Estimates for ideal, clean interfaces

Q: What does surrogate r²SCAN+rVV10 give for P63/mmc Be(0001) on Pm-3m ScRh3(100)?
A: The work of separation is 4.9 J m-2.

Task: estimate the surrogate r²SCAN+rVV10 result for α-BaCu2S2(101) on tetragonal BaTe3(100).
Answer: work of separation 0.6 J m-2

Q: What does surrogate r²SCAN+rVV10 give for the berlinite-type AlPO4(10−12)–NiAl(110) interface (remark: this method failed a lab check: a work of adhesion's change between two substrates)?
A: The work of separation is 0.7 J m-2.

Task: estimate the surrogate r²SCAN+rVV10 result for cubic TiRu(111) on cubic LuRh2(111).
Answer: work of separation 4.3 J m-2

Task: estimate the surrogate r²SCAN+rVV10 result for the MnP-type PdSi(011)–Ca(111) interface (remark: this method has passed no lab check, and failed one on pairs that react).
Answer: work of separation 2.5 J m-2

Task: estimate the surrogate r²SCAN+rVV10 result for P6/mmm ThNi2(0001) on P-6m2 WC(10-10).
Answer: work of separation 4.5 J m-2

Task: estimate the surrogate r²SCAN+rVV10 result for C40 NbGe2(10-10) on orthorhombic TiSi(210).
Answer: work of separation 2.6 J m-2

Q: What does surrogate r²SCAN+rVV10 give for delafossite PtCoO2(01-12) on hexagonal Ho(0001)?
A: The work of separation is 4.4 J m-2.

Q: What does surrogate r²SCAN+rVV10 give for cubic ScPd3(100) on orthorhombic Ta3S2(010)?
A: The work of separation is 1.6 J m-2.

Task: estimate the surrogate r²SCAN+rVV10 result for B2 YAg(110) on B2 TbMg(100).
Answer: work of separation 2.1 J m-2

Q: What does surrogate r²SCAN+rVV10 give for the calcium hexaboride-type LaB6(111)–Sr(111) interface (remark: this method has passed no lab check, and failed one on pairs that react)?
A: The work of separation is 1.4 J m-2.

Task: estimate the surrogate r²SCAN+rVV10 result for tetragonal CoPt(001) on hexagonal PtSb(10-10).
Answer: work of separation 2.7 J m-2

Q: What does surrogate r²SCAN+rVV10 give for Im-3m Cs(111) on Fd-3m YNi2(111)?
A: The work of separation is 0.8 J m-2.

Task: estimate the surrogate r²SCAN+rVV10 result for hexagonal MoN(10-10) on cubic NaCl(100) (remark: this method failed a lab check: work of separation).
Answer: work of separation 0.6 J m-2

Q: What does surrogate r²SCAN+rVV10 give for hexagonal Sr(0001) on scheelite CaWO4(001) (remark: this method failed a lab check: work of separation)?
A: The work of separation is 0.9 J m-2.

Q: What does surrogate r²SCAN+rVV10 give for orthorhombic Ir2Si(001) on monoclinic Cu2SiSe3(010) (remark: this method failed a lab check: work of separation)?
A: The work of separation is 2.3 J m-2.